Calculated results with some random noise added

Calculations on N on O's site next to Sr on Hf's site in monoclinic HfO2 in P21/c with approximate DFT-HSE06 yield an E_bind (positive = bound) for (N_O-Sr_Hf)¹⁻ from N_O¹⁺ + Sr_Hf²⁻ of 1.05 eV.